Values estimated by a neural network for possibly hypothetical materials (not calculations)

- orthorhombic Zn<sub>4</sub>SeS<sub>3</sub> (Pmm2), temperature: 300: ML-r2SCAN+rVV10 directionally averaged lattice thermal conductivity κ<sub>l</sub> at 300 K for a monoisotopic composition (Peierls–Boltzmann equation, r2SCAN) 22.0 W/(m·K)
- Ni, Si in dilute solid solution: ML-r2SCAN meta-GGA heat of solution with respect to the pure elemental solute -1.53 eV
- GaAs/In0.9375Ga0.0625As on GaAs(001): ML-HSE06+SOC (remark: this method failed a lab check) conduction-band offset (In<sub>0.9375</sub>Ga<sub>0.0625</sub>As minus GaAs) -0.59 eV
- BaMoO4 (I41/a), neutral Mo vacancy, Mo-rich: ML-r2SCAN meta-GGA formation enthalpy 12.58 eV
- Rb2Pb(OH)6 (R-3): ML-r2SCAN meta-GGA (remark: without LO-TO splitting) highest phonon wavenumber at q = 0 (without LO–TO splitting) 3571 1/cm
- monoclinic CdCN<sub>3</sub>H<sub>6</sub>I<sub>3</sub> (C2/c): ML-r2SCAN+rVV10 (remark: without LO-TO splitting) highest phonon wavenumber at q = 0 (without LO–TO splitting) 3663 1/cm
- AlAs/In<sub>0.125</sub>Al<sub>0.0625</sub>Ga<sub>0.8125</sub>As<sub>0.3125</sub>P<sub>0.6875</sub>, pseudomorphic on GaAs(001): ML-HSE06+SOC (remark: this method failed a lab check) conduction-band offset (In<sub>0.125</sub>Al<sub>0.0625</sub>Ga<sub>0.8125</sub>As<sub>0.3125</sub>P<sub>0.6875</sub> minus AlAs) 0.14 eV
- LiYF<sub>4</sub>(112)–K(110) interface: ML-r2SCAN+rVV10 with HSE06 band edges Schottky barrier to the conduction band 1.91 eV